Ag2CdSnSeS3 (space group Cm) was studied in ML-GW (G0W0@r2SCAN), where its estimated energy band gap equals 1.07 eV.